Estimated by a model fitted to DFT

monoclinic HfO2 in P21/c, N on O's site next to interstitial Be
functional: ML-predicted DFT-HSE06
binding energy (positive if they attract) (N_O(-1) + Be_i(0) → N_O–Be_i(-1)): 0.27 eV

diamond cubic Si in Fd-3m, Co–Cr defect pair (Co_i–Cr_i)
functional: ML-estimated DFT-HSE06
binding energy (positive if they attract) (Fermi level at the conduction band's bottom): 0.58 eV